Machine-learning estimates, not calculations

Formula; Space group; Case; Method; Remark; Transition level above valence band (0/-1) [eV]
monoclinic hafnium oxide; P2₁/c, #14; complex of Mg at the Hf position and Mo at the Hf position (Mg_Hf–Mo_Hf); estimated HSE06; shallow levels aren't counted; 3.09